- monoclinic BiVO4(11-1) with an orthorhombic Ca2Al2O5(110) overlayer: ML-r²SCAN+rVV10 with HSE06 band edges barrier height for holes going from the film to the substrate 0.62 eV
- orthorhombic LiC(112) with a tetragonal NdOCl(001) overlayer: ML-r²SCAN+rVV10 with HSE06 band edges (remark: 4f levels left out) barrier height for holes going from the film to the substrate -1.04 eV
- tetragonal CaHCl(001) with a cubic ZnSe(110) overlayer: ML-r²SCAN+rVV10 with HSE06 band edges barrier height for holes going from the film to the substrate 1.15 eV
- cubic CaS(100) with a tetragonal CaWO4(101) overlayer, lattice match 2: ML-r²SCAN+rVV10 with HSE06 band edges barrier height for holes going from the film to the substrate -2.57 eV
- cubic CaS(100) with a hexagonal Sc2O2S(0001) overlayer: ML-r²SCAN+rVV10 with HSE06 band edges barrier height for holes going from the film to the substrate -0.26 eV
- rhombohedral TeO3(01-12) with a tetragonal PrOBr(001) overlayer: ML-r²SCAN+rVV10 with HSE06 band edges (remark: 4f levels left out) barrier height for holes going from the film to the substrate 2.19 eV
- tetragonal CdZnTe2(100) [zincblende (110)] with an orthorhombic BeSiN2(010) overlayer: ML-r²SCAN+rVV10 with HSE06 band edges barrier height for holes going from the film to the substrate -2.11 eV
- tetragonal MnF2(100) with a monoclinic Ba2TiO4(001) overlayer: ML-r²SCAN+rVV10 with HSE06 band edges barrier height for holes going from the film to the substrate 0.01 eV
- rhombohedral CuAlO2(11-20) with a trigonal SrMg2N2(10-11) overlayer: ML-r²SCAN+rVV10 with HSE06 band edges barrier height for holes going from the film to the substrate 0.44 eV
- hexagonal LaSeF(10-10) with a monoclinic ZrO2(110) overlayer: ML-r²SCAN+rVV10 with HSE06 band edges barrier height for holes going from the film to the substrate -1.74 eV
- orthorhombic LaBO3(101) with a tetragonal Ba4As2O(001) overlayer: ML-r²SCAN+rVV10 with HSE06 band edges barrier height for holes going from the film to the substrate 3.89 eV
- Pa-3 MgSe2(100) on Fd-3m Si(111): ML-r²SCAN+rVV10 with HSE06 band edges barrier height for holes going from the film to the substrate -0.81 eV
- monoclinic TaON(100) with an orthorhombic KO(111) overlayer: ML-r²SCAN+rVV10 with HSE06 band edges barrier height for holes going from the film to the substrate 1.83 eV
- cubic NbFeSb(100) with a cubic ZnSe(110) overlayer, lattice match 3: ML-r²SCAN+rVV10 with HSE06 band edges barrier height for holes going from the film to the substrate -0.95 eV
- rhombohedral RbLaO2(10-14) with a tetragonal La2O2Te(102) overlayer: ML-r²SCAN+rVV10 with HSE06 band edges barrier height for holes going from the film to the substrate 2.06 eV
- Pmc21 InGaN2(010) [wurtzite (10-10)] on Fm-3m HfO2(111): ML-r²SCAN+rVV10 with HSE06 band edges barrier height for holes going from the film to the substrate 1.64 eV